Rough figures, taken from calculations and perturbed at random

Within approximate HSE06, Ta on Hf's site next to a vacancy of O in HfZrO4 (Pc) (an ordered alloy) (remark: some electrons of Ta_Hf–v_O(-5) may be the host's own; Ta_Hf–v_O(-5) may not be converged) is found to have a transition level above valence band (-3/-5) of 5.94 eV.

Within approximate HSE06, As on Si's site next to a vacancy of Si in 4H-SiC (P63mc) (remark: As_Si–v_Si can rearrange into a lower defect; v_Si(-4) may not be converged; v_Si can rearrange into a lower defect) is found to have a binding energy (positive if they attract) (As_Si(+1) + v_Si(-4) → As_Si–v_Si(-3)) of 1.33 eV.

Within approximate HSE06, the Ti_Hf–H_i center in monoclinic HfO2 (P21/c) is found to have a binding energy (positive if they attract) (between neutral defects) of 2.44 eV.

Within approximate HSE06, the Li_Mg–Va_O center in periclase (MgO) is found to have a transition level above valence band (0/-1) of 4.67 eV.

Within approximate HSE06, the Hf_Si–N_O center in quartz (O2Si) (P3221) is found to have a transition level above valence band (+1/0) of 2.16 eV.

Within approximate r²SCAN, interstitial hafnium diffusion in diamond-cubic Si (+1 charge state, unpaired electrons: 3) (remark: If the spin changes on the way, to 1 unpaired electrons, the barrier in r2SCAN could be as low as 2.18 eV; If the spin changes on the way, to 1 unpaired electrons, the barrier in HSE06 could be as low as 2.21 eV) is found to have a migration barrier (in all three dimensions) of 2.67 eV.

The Sc_Ga–Va_N center in hexagonal GaN was studied in approximate HSE06, where its binding energy (positive if they attract) (Sc_Ga(0) + v_N(0) → Sc_Ga–v_N(0)) equals 0.48 eV.

The Hf_La–H_i center in hexagonal La2O3 was studied in approximate HSE06, where its binding energy (positive if they attract) (Hf_La(+1) + H_i(+1) → Hf_La–H_i(+2)) equals 0.33 eV.

Within approximate HSE06, the Cl_Te–H_i center in sphalerite-type CdTe is found to have a binding energy (positive if they attract) (Fermi level at the conduction band's bottom) of 1.43 eV.

Interstitial arsenic diffusion in rutile O2Sn (+5 charge state) was studied in approximate HSE06, where its migration barrier (along [0 0 1]) equals 1.11 eV.

Within approximate r²SCAN, interstitial zinc diffusion in hexagonal BN (neutral) is found to have a migration barrier (within the (0 0 1) plane) of 0.17 eV.

Within approximate r²SCAN, interstitial chlorine diffusion in zinc-blende InP (-1 charge state) is found to have a migration barrier (in all three dimensions) of 1.12 eV.

Within approximate HSE06, the Mg_C–Sn_C center in C (Fd-3m) is found to have a binding energy (positive if they attract) (Mg_C(+1) + Sn_C(0) → Mg_C–Sn_C(+1)) of 4.46 eV.